{"formula": "rhombohedral NdInCu9Ag6", "sg": "#166", "xc": "ML-DFT-PBEsol", "volume [Å3/atom]": 15}